{"compound": "CaIrO4", "space_group": "Pbcn", "method": "ML-r²SCAN", "high-frequency relative permittivity": 7.8}
{"compound": "C12H16N2", "space_group": "P2_12_12_1", "method": "ML-r2SCAN+rVV10", "estimated E_gap [eV]": 3.9}
{"compound": "Nd2MgPd3Ge4", "space_group": "P-4m2", "method": "ML-r²SCAN", "elastic shear modulus [GPa]": 42}
{"compound": "Zr9Ti3Al3GaAu3C", "space_group": "Cmmm", "method": "ML-r²SCAN", "intrinsic resistivity at 300 K [μΩ cm]": 138}